Estimates from a network trained on simulations for real and hypothetical materials:

At the ML-DFT-r2SCAN level, Pb10O4(BO3)3I3 [Cc] shows an estimated band gap of 2.94 eV.